At the ML-DFT (r2SCAN) level, Fe₆₈B₂₃P₉ glass (at.%) (remark: a learned potential made the glass; the modulus is about 15% above a fully relaxed glass's) shows a Young's modulus of 183 GPa.
According to ML-r²SCAN+rVV10, Mg₃₄As₂₆Te₂₅Se₁₅ glass (at.%) (remark: a learned potential made the glass) has a Young's modulus of 34.8 GPa.
At the ML-r²SCAN+rVV10 level, amorphous Hf64Lu22Al14 oxynitride with 7% N (remark: a learned potential made the glass) shows a Young's modulus of 145 GPa.
According to ML-r²SCAN+rVV10, Ti₄₀Ge₂₅Te₃₅ glass (at.%) (remark: a learned potential made the glass) has a Young's modulus of 55 GPa.
According to ML-r²SCAN+rVV10, Si₆₅C₁₄N₁₁B₁₀ glass (ρ = 2.808 g/cm³) (remark: a learned potential made the glass) has a Young's modulus of 187 GPa.
According to ML-r²SCAN+rVV10, amorphous As63Zr26Ca11 oxynitride with 61% N (remark: a learned potential made the glass) has a Young's modulus of 95 GPa.
According to ML-r²SCAN+rVV10, amorphous Al45Hf28Sr17Sc10 oxide (remark: a learned potential made the glass) has a Young's modulus of 116 GPa.
At the ML-DFT (r2SCAN) level, Co₇₄Y₉Si₁₇ glass (at.%) (remark: a learned potential made the glass; the modulus is about 15% above a fully relaxed glass's) shows a Young's modulus of 138 GPa.
At the ML-DFT (r2SCAN) level, Ni₇₇Hf₁₀B₁₃ glass (at.%) (remark: a learned potential made the glass; the modulus is about 15% above a fully relaxed glass's) shows a Young's modulus of 128 GPa.
According to ML-r²SCAN+rVV10, amorphous C94H6 at 2.406 g/cm³ (remark: a learned potential made the glass) has a Young's modulus of 326 GPa.
At the ML-r²SCAN+rVV10 level, amorphous Ga32Sn26In24Zn18 oxide (remark: a learned potential made the glass) shows a Young's modulus of 114 GPa.
At the ML-r²SCAN+rVV10 level, Ge₂₂As₃₃B₁₃Te₃₂ glass (at.%) (remark: a learned potential made the glass) shows a Young's modulus of 31.9 GPa.
According to ML-r²SCAN+rVV10, amorphous Si47H25N28 at 2.305 g/cm³ (remark: a learned potential made the glass) has a Young's modulus of 114 GPa.
According to ML-r²SCAN+rVV10, In₈₂Ga₁₈ glass (at.%) (remark: a learned potential made the glass) has a Young's modulus of 39.1 GPa.
According to ML-r²SCAN+rVV10, (SrO)₀.₄₉₄(Y₂O₃)₀.₂₀₅(ZrO₂)₀.₃₀₁ glass (remark: a learned potential made the glass) has a Young's modulus of 84 GPa.
According to ML-DFT (r2SCAN), amorphous Fe60B17Si11Hf12 (remark: a learned potential made the glass; the modulus is about 15% above a fully relaxed glass's) has a Young's modulus of 162 GPa.